Compound	Method	Remark	Static k value
germanium-selenium glass (55 at.% Ge and 45 at.% Se)	ML-DFT (r2SCAN)	a learned potential made the glass	21.5
B$_{26.4}$Ga$_{13.6}$O$_{60}$ glass	ML-DFT (r2SCAN)	a learned potential made the glass	5.82
amorphous Bi77Nb23 oxide	ML-DFT (r2SCAN)	a learned potential made the glass	29.1
aluminum-hafnium-selenium glass (35 at.% Al, 26 at.% Hf and 39 at.% Se)	ML-DFT (r2SCAN)	a learned potential made the glass	14.9
Al$_{21.1}$Si$_{16}$Sc$_{5.1}$O$_{30.6}$N$_{27.2}$ glass	ML-DFT (r2SCAN)	a learned potential made the glass	9.9
Al$_{27.9}$P$_{7.2}$Sr$_{2.6}$O$_{62.3}$ glass	ML-DFT (r2SCAN)	a learned potential made the glass	7.32
Zr$_{21.3}$Y$_7$Hf$_{4.2}$Bi$_{2.4}$O$_{65.1}$ glass	ML-DFT (r2SCAN)	a learned potential made the glass	23.0
Ga$_{23}$Si$_{14.1}$O$_{62.8}$ glass	ML-DFT (r2SCAN)	a learned potential made the glass	7.7
Te$_{18.1}$Ti$_{5.8}$Ca$_{5.1}$Ta$_{5.1}$O$_{65.8}$ glass	ML-DFT (r2SCAN)	a learned potential made the glass	20.6
Si$_{32.7}$Zn$_1$O$_{66.3}$ glass	ML-DFT (r2SCAN)	a learned potential made the glass	3.89
Zr$_{13.4}$Ti$_{10.1}$Hf$_{5.6}$Ta$_{3.6}$O$_{67.3}$ glass	ML-DFT (r2SCAN)	a learned potential made the glass	23.5
Ti$_{16.7}$La$_{11.4}$W$_{5.4}$O$_{66.6}$ glass	ML-DFT (r2SCAN)	a learned potential made the glass	23.6
Si$_{18.1}$Ba$_{15.1}$Al$_{9.9}$O$_{38.1}$N$_{18.8}$ glass	ML-DFT (r2SCAN)	a learned potential made the glass	11.1
Ta$_{20}$Zn$_{15.1}$O$_{65}$ glass	ML-DFT (r2SCAN)	a learned potential made the glass	17.3
Si$_{20.7}$K$_{11.8}$B$_{8.1}$O$_{59.4}$ glass	ML-DFT (r2SCAN)	a learned potential made the glass	5.30
Te$_{14.8}$Hf$_{13.7}$Bi$_{5.8}$O$_{65.7}$ glass	ML-DFT (r2SCAN)	a learned potential made the glass	18.4
Bi$_{27.2}$Nb$_{6.6}$Si$_{2.9}$O$_{63.2}$ glass	ML-DFT (r2SCAN)	a learned potential made the glass	26.9
amorphous Si37Te30Se33	ML-DFT (r2SCAN)	a learned potential made the glass	7.8
Al$_{30.8}$Ta$_{4.9}$La$_{2.3}$O$_{62}$ glass	ML-DFT (r2SCAN)	a learned potential made the glass	11.1
Al$_{19}$Hf$_{8.4}$Si$_{6.2}$Zr$_{2.9}$O$_{63.5}$ glass	ML-DFT (r2SCAN)	a learned potential made the glass	10.8
Si$_{22}$Ca$_{11.4}$Y$_{4.5}$O$_{62.1}$ glass	ML-DFT (r2SCAN)	a learned potential made the glass	8.3
IGTO glass (In:Sn:Ga = 90:7:3)	ML-DFT (r2SCAN)	a learned potential made the glass	15.9
W$_{21.3}$Zr$_5$O$_{73.8}$ glass	ML-DFT (r2SCAN)	a learned potential made the glass	11.7
amorphous Ag48Zn25Hf21Al6 oxide	ML-DFT (r2SCAN)	a learned potential made the glass	16.1
germanium-antimony-tellurium-selenium glass (62 at.% Ge, 6 at.% Sb, 21 at.% Te and 11 at.% Se)	ML-DFT (r2SCAN)	a learned potential made the glass	26.7
B$_{22.4}$Al$_{17.6}$O$_{60}$ glass	ML-DFT (r2SCAN)	a learned potential made the glass	5.46
amorphous Ti64Hf36 oxide	ML-DFT (r2SCAN)	a learned potential made the glass	25.7
Si$_{23}$B$_{18.1}$O$_{30}$N$_{28.8}$ glass	ML-DFT (r2SCAN)	a learned potential made the glass	5.14
Si$_{25.7}$B$_{15.1}$O$_{29.6}$N$_{29.6}$ glass	ML-DFT (r2SCAN)	a learned potential made the glass	5.31
Ta$_{17.3}$B$_{7.1}$P$_{4.3}$Ge$_{2.2}$O$_{69.1}$ glass	ML-DFT (r2SCAN)	a learned potential made the glass	11.5
Si$_{18.1}$P$_{13.1}$O$_{68.8}$ glass	ML-DFT (r2SCAN)	a learned potential made the glass	4.29
Si$_{14.8}$Al$_{10.9}$Hf$_{9.5}$O$_{64.9}$ glass	ML-DFT (r2SCAN)	a learned potential made the glass	8.0